Estimates, from a fitted model

Columns: ML-estimated Young's modulus E [gigapascals]; ML-estimated thermal conductivity [W/(m K)]; ML-estimated ΔH_f [eV/atom]
Ag2InAlO4 | 125, 5.4, -1.72
Ni0.8Pt0.2 | 219, 99, -0.08
Zr0.1584As0.1716Co0.45Al0.22 | 244, 15.0, -0.66
TiV4CAs4 | 203, 5.2, -0.62
O1.971Y0.1Zr0.9 | 211, 2.87, -3.78
hexagonal Ta0.71Mn2.29 [P63/mmc] | 242, 9.8, -0.12
Be3Bi2 | 71, 7.1, 0.12
BaMnFe6Ge5 | 147, 3.43, -0.24